Output of a DFT surrogate (not calculations).

ML-r2SCAN+rVV10 run on Fm-3m HoAs(100) on Pm-3m Ti3AlC(111) finished: Φ(HoAs) − Φ(Ti3AlC) = -0.72 eV